Output of a DFT surrogate for materials that may not exist (not simulated directly).

crystal, theory, smallest cross-interface atomic separation [Å]
Pm-3m ScAl3(100) on P4/nmm LaOBr(001), ML-r²SCAN+rVV10, 2.95
4H-CdBr2 (0001) [4H polytype]/tetragonal Hf3Te2 (001) interface, ML-r²SCAN+rVV10, 3.74
"Fm-3m Al(100) on P42/mnm GeO2(100), fit 2", ML-r²SCAN+rVV10, 1.73
"F-43m BN(110) on Fm-3m NaBr(100), fit 3", ML-r²SCAN+rVV10, 2.86
Fd-3m Pd13Te3(111) on P42/mnm MgF2(100), ML-r²SCAN+rVV10, 2.38
orthorhombic V2B3 (010)/cubic AlAs (110) interface, ML-r²SCAN+rVV10, 2.33
D88 Ti5Si3 (10-10)/rhombohedral RbDyO2 (0001) interface, ML-r²SCAN+rVV10, 3.58
orthorhombic PtGe2 (110)/cubic ScSb (100) interface, ML-r²SCAN+rVV10, 2.66
"hexagonal Pd2Si (10-10)/β′-TaRu (110) interface, coincidence cell 2", ML-r²SCAN+rVV10, 2.45
"α-W (110)/Cr2S3 (100) [Pnma] interface, coincidence cell 2", ML-r²SCAN+rVV10, 2.38
cubic CaF2 (111)/rhombohedral GaBO3 (10-11) interface, ML-r²SCAN+rVV10, 1.87
cubic NaCl (100)/rhombohedral RbSmO2 (0001) interface, ML-r²SCAN+rVV10, 3.54
L12 HfIr3 (110)/hexagonal ZnO (11-20) interface, ML-r²SCAN+rVV10, 2.03
R-3m CuInO2(01-12) on F-43m InP(110), ML-r²SCAN+rVV10, 2.17
cubic LiI (111)/TiO2 (101) [P4_2/mnm] interface, ML-r²SCAN+rVV10, 1.92
Cmcm MgTi2O5(023) on F-43m GaAs(100), ML-r²SCAN+rVV10, 1.93